orthorhombic Zn2Ge15Te3S14 in #20 by ML-hybrid DFT (HSE06) -> predicted bandgap 1.5 eV